# Properties predicted by machine learning for real and hypothetical materials (not simulated directly)

## Ir(001) on Zr-ended ZrB2(0001) (aluminium diboride structure)
ML-r2SCAN+rVV10 results
remark: this method failed a lab check
work of separation: 6.38 J/m²

## AgMg(110) on Mo-terminated MoC(0001)
ML-r2SCAN+rVV10 results
remark: this method failed a lab check
work of separation: 2.89 J/m²

## Ni(001) on MoB(110) (α-MoB structure)
ML-r2SCAN+rVV10 results
remark: this method failed a lab check
work of separation: 4.44 J/m²

## Ag(111) on Li2SiO3(100)
ML-r2SCAN+rVV10 results
remark: this method failed a lab check
work of separation: 0.44 J/m²

## TiAl(101) on CaTiO3(001)
ML-r2SCAN+rVV10 results
remark: this method failed a lab check
work of separation: 1.91 J/m²

## V(110) on Mg-terminated MgB2(0001)
ML-r2SCAN+rVV10 results
remark: this method failed a lab check
work of separation: 3.27 J/m²

## Pd(001) on MoO2(010) (tugarinovite structure)
ML-r2SCAN+rVV10 results
remark: this method failed a lab check
work of separation: 1.40 J/m²

## Ir(111) on β-silicon nitride-type Si3N4(10−10)
ML-r2SCAN+rVV10 results
remark: this method failed a lab check
work of separation: 2.42 J/m²

## Rh(001) on Ti-terminated Ti2AlC(0001)
ML-r2SCAN+rVV10 results
remark: this method failed a lab check
work of separation: 6.44 J/m²

## NiAl(110) on SrHfO3(001)
ML-r2SCAN+rVV10 results
remark: this method failed a lab check
work of separation: 1.44 J/m²

## Au(001) on LiNbO3(11−20) (lithium niobate structure)
ML-r2SCAN+rVV10 results
remark: this method failed a lab check
work of separation: 0.64 J/m²

## Ru(0001) on MoO2(010)
ML-r2SCAN+rVV10 results
remark: this method failed a lab check
work of separation: 2.28 J/m²

## Sn(100) on IrO2(100)
ML-r2SCAN+rVV10 results
remark: this method failed a lab check
work of separation: 2.37 J/m²

## CuPd(110) on MgTiO3(0001) (ilmenite structure)
ML-r2SCAN+rVV10 results
remark: this method failed a lab check
work of separation: 0.98 J/m²

## Y(0001) on N-ended TaN(10−12) (tungsten carbide structure)
ML-r2SCAN+rVV10 results
remark: this method failed a lab check
work of separation: 3.64 J/m²

## Os(0001) on Ti2N(101)
ML-r2SCAN+rVV10 results
remark: this method failed a lab check
work of separation: 3.99 J/m²